These calculated values have been blurred a little, so none is exact

approximate HSE06 run on α-Al2O3, C on Al's site next to Ga on Al's site finished: ε(+2/+1) measured down from the conduction band edge = 7.49 eV